{"formula": "rhombohedral Ba₂SbF", "sg": "R3̄m, rhombohedral", "case": "temperature: 300", "xc": "ML-r²SCAN+rVV10", "mean lattice thermal conductivity with one isotope of each element at 300 K by the Boltzmann equation in r2SCAN [W/(m K)]": 1.5}
{"formula": "non-crystalline Al-Nb-Ti-O (cation ratio Al:Nb:Ti = 80:14:6)", "xc": "ML-r²SCAN with HSE06's shift", "remark": "a learned potential made the glass; this method failed a lab check", "estimated Tauc gap [eV]": 4.4}
{"formula": "trigonal Sr₃In₂₈CrN₃₂", "sg": "P3m1, trigonal", "xc": "ML-DFT (r2SCAN)", "static dielectric constant": 16}
{"formula": "non-crystalline Te-Se-Si-Sb (26 at.% Se, 20 at.% Si and 9 at.% Sb, balance Te)", "xc": "ML-r²SCAN+D3", "remark": "a learned potential made the glass", "formation energy [eV/atom]": -0.1}
{"formula": "monoclinic NaAsAuSe", "sg": "Cm, monoclinic", "xc": "ML-r²SCAN+rVV10", "shear modulus [GPa]": 12}
{"formula": "Ca₀.₅Sr₀.₅SnO₃/BiSc₀.₅Al₀.₅O₃ heterostructure, (001) orientation, at the in-plane lattice constant of BiScO₃", "xc": "an ML model of a dielectric-dependent hybrid with spin–orbit coupling", "remark": "this method failed a lab check", "electron barrier from the first layer into the second [eV]": 0.1}
{"formula": "Fm-3m PrH2(110) on Ibam Ba2ZnSb2(010)", "xc": "ML-r²SCAN+rVV10 with HSE06 band edges", "remark": "this method failed a lab check; 4f levels left out", "electron barrier [eV]": 0.0}
{"formula": "non-crystalline S-Ge-Se (33 at.% Ge and 24 at.% Se, balance S)", "xc": "ML-r²SCAN+D3", "remark": "a learned potential made the glass", "estimated gap without tail states [eV]": 2.0}
{"formula": "rhombohedral RbPd₂S₃", "sg": "R3̄m, rhombohedral", "case": "point defect V_S", "xc": "ML-hybrid DFT (HSE06)", "remark": "further charges may be stable", "transition level above valence band (0/-1) [eV]": 1.7}
{"formula": "monoclinic MgZn₄Te₄Se", "sg": "C2/c, monoclinic", "xc": "ML-DFT (r2SCAN)", "remark": "without LO-TO splitting", "highest zone-center phonon [cm⁻¹]": 278}
{"formula": "SrHfN₂ (101̄4) [R3̄m] covered by dicalcium stannide (100)", "xc": "ML-r²SCAN+rVV10 with HSE06 band edges", "valence offset (film less substrate) [eV]": 1.6}
{"formula": "a-PYO₃–SiGe interface", "xc": "ML-r²SCAN with hybrid band edges", "remark": "a learned potential made the glass; this method failed a lab check", "electron barrier [eV]": 3.1}
{"formula": "Ga2Se5", "sg": "Pnnm", "xc": "ML-r²SCAN+rVV10, quasi-harmonic to first order", "mean linear thermal expansion at 300 K by r2SCAN [10⁻⁶/K]": 14}
{"formula": "trigonal BiGaTeO₆", "sg": "P312, trigonal", "case": "point defect B_Bi", "xc": "ML-r²SCAN with HSE06 band edges", "remark": "further charges may be stable", "transition level above valence band (+1/0) [eV]": 0.7}
{"formula": "amorphous Y59Si17Mg16Ta8 oxide", "xc": "ML-hybrid DFT (HSE06)", "remark": "a learned potential made the glass", "estimated gap with tail states [eV]": 5.2}
{"formula": "strontium oxide (100)/gadolinium niobate (110) stack, lattice match 3", "xc": "ML-r²SCAN+rVV10", "remark": "this method failed a lab check", "work of separation [J/m²]": 1.2}
{"formula": "Mn2Ir4GaGe", "sg": "R-3m", "xc": "ML-DFT (r2SCAN)", "plasma frequency [eV]": 4.2}
{"formula": "orthorhombic ScSnNbO₆", "sg": "Pbcn, orthorhombic", "xc": "ML-hybrid DFT (HSE06)", "remark": "without LO-TO splitting", "highest zone-center phonon [cm⁻¹]": 820}
{"formula": "tetragonal CoRh₂Al₃", "sg": "P4/mmm, tetragonal", "case": "neutral point defect V_Rh, rhodium-rich environment", "xc": "ML-DFT (r2SCAN)", "formation energy [eV]": 2.2}
{"formula": "triclinic La₂ZrRhPt₂Ga₃", "sg": "P1, triclinic", "xc": "ML-DFT (r2SCAN)", "estimated band gap [eV]": 0.0}
{"formula": "Hf2GeC", "sg": "P63/mmc", "xc": "ML-DFT (r2SCAN)", "plasma frequency [eV]": 5.2}
{"formula": "(101)-oriented monoclinic BaZr(PO₄)₂ surface", "sg": "C2/m, monoclinic", "case": "from the bulk band edges", "xc": "ML-DFT (r2SCAN)", "ionization energy [eV]": 7.8}
{"formula": "CuHg2AlS4", "sg": "I-4", "xc": "ML-DFT (r2SCAN)", "mean lattice thermal conductivity with one isotope of each element at 300 K by the Boltzmann equation in r2SCAN [W/(m K)]": 0.8}
{"formula": "orthorhombic ZrGeO₄", "sg": "Cmmm, orthorhombic", "case": "point defect Sb_Ge", "xc": "ML-DD-RSH-CAM", "remark": "further charges may be stable", "transition level above valence band (+1/0) [eV]": 4.6}